Estimates, from a fitted model

Columns: ML-estimated band gap [eV]; ML-estimated bulk modulus [GPa]; ML-estimated average volume per atom [Å³]; ML-estimated formation enthalpy [eV/atom]
CsBZnS3 [Cmcm], 3.75 20.8 25.6 -1.05
Ag2 O3 Pd1, 0.89 100 12.74 -0.30
Ag0.15Mg0.85F2, 4.44 86 11.29 -3.48
Ag2 Cs2 In4 Ni1 Se9, 1.33 26.7 29.3 -0.70
SrICl, 5.86 30.7 32.1 -2.44
GaSe0.6Te0.4, 1.77 33.5 26.6 -0.72
RbCsS, 3.28 17.3 38.0 -1.27
Mn0.3Fe0.7Si2, 0.60 167 12.36 -0.32
BiI0.6Br0.4, 0.15 19.3 36.7 -0.38
LiIn0.24Te2Ga0.76, 1.87 30.3 29.8 -0.70
Ba3Ho2P4O0.04S15.96, 3.32 33.8 24.7 -1.39
Ti0.08Zn2Ge0.92O4, 4.61 118 13.20 -1.96
Li0.37Zn0.8Ga0.63Ge1.2N3, 3.19 159 11.49 -0.49
B1 Ca1 O3, 6.50 86 11.77 -2.98
Te4Rh2O11, 2.23 46.0 14.26 -1.07
Bi1.6Sb0.4Te2S, 0.26 40.9 31.0 -0.21